tetragonal SrMo4O8(PO4)2 (#121), at T = 300 K by ML-r2SCAN+U => lattice thermal conductivity in 100 nm grains 2.13 W/(m K)
orthorhombic Cs8Ag2Ge2P4O17 (#62), at T = 300 K by ML-r2SCAN meta-GGA => lattice thermal conductivity in 100 nm grains 0.46 W/(m K)
cubic Bi2MnTe4 (#227), at T = 300 K by ML-r2SCAN+rVV10 => lattice thermal conductivity in 100 nm grains 0.96 W/(m K)
orthorhombic Al3Fe9Mo8O40 (#36), at T = 300 K by ML-r2SCAN meta-GGA => lattice thermal conductivity in 100 nm grains 2.80 W/(m K)
CaPdV2O7 (Imma), at 300 K by ML-r2SCAN meta-GGA => lattice thermal conductivity in 100 nm grains 2.74 W/(m K)
SrAlB3O7 (Cmme), at 300 K by ML-r2SCAN meta-GGA => lattice thermal conductivity in 100 nm grains 7.6 W/(m K)
Ba10V7Sn2Sb3O39 (Pc), at 300 K by ML-r2SCAN meta-GGA => lattice thermal conductivity in 100 nm grains 0.87 W/(m K)
YRhO3 (Pnma), at 300 K by ML-r2SCAN meta-GGA => lattice thermal conductivity in 100 nm grains 4.6 W/(m K)
rhombohedral CaZr4(VO4)6 (#148), at T = 300 K by ML-r2SCAN meta-GGA => lattice thermal conductivity in 100 nm grains 1.29 W/(m K)
monoclinic BaTi(PO4)2 (#15), at T = 300 K by ML-r2SCAN meta-GGA => lattice thermal conductivity in 100 nm grains 1.83 W/(m K)
orthorhombic LiBaAs (#62), at T = 300 K by ML-r2SCAN meta-GGA => lattice thermal conductivity in 100 nm grains 1.43 W/(m K)
triclinic Fe2P2O7 (#2), at T = 300 K by ML-r2SCAN+U => lattice thermal conductivity in 100 nm grains 1.86 W/(m K)
Ca3Y2Mg4S10 (Cc), at 300 K by ML-r2SCAN+rVV10 => lattice thermal conductivity in 100 nm grains 1.53 W/(m K)
BaCa4Se5 (C2/m), at 300 K by ML-r2SCAN+rVV10 => lattice thermal conductivity in 100 nm grains 3.01 W/(m K)
CaZn4As6 (C2/c), at 300 K by ML-r2SCAN meta-GGA => lattice thermal conductivity in 100 nm grains 1.39 W/(m K)
K5Sr7Mg7SnSb10 (P212121), at 300 K by ML-r2SCAN+rVV10 => lattice thermal conductivity in 100 nm grains 0.78 W/(m K)
Ca8Ta6O23 (P-3c1), at 300 K by ML-r2SCAN meta-GGA => lattice thermal conductivity in 100 nm grains 2.08 W/(m K)
monoclinic Ca(BF4)2 (#12), at T = 300 K by ML-r2SCAN meta-GGA => lattice thermal conductivity in 100 nm grains 1.27 W/(m K)
Mg3WO6 (R3), at 300 K by ML-r2SCAN meta-GGA => lattice thermal conductivity in 100 nm grains 4.5 W/(m K)
Mn2FeAlO6 (P1), at 300 K by ML-r2SCAN+U => lattice thermal conductivity in 100 nm grains 5.9 W/(m K)
rhombohedral NaLuSe2 (#166), at T = 300 K by ML-r2SCAN meta-GGA => lattice thermal conductivity in 100 nm grains 2.95 W/(m K)
monoclinic YAgMgSe3 (#11), at T = 300 K by ML-r2SCAN meta-GGA => lattice thermal conductivity in 100 nm grains 0.81 W/(m K)
monoclinic KNpTiO5 (#15), at T = 300 K by ML-r2SCAN meta-GGA => lattice thermal conductivity in 100 nm grains 2.14 W/(m K)
CuTaSbO6 (P-31c), at 300 K by ML-r2SCAN meta-GGA => lattice thermal conductivity in 100 nm grains 3.07 W/(m K)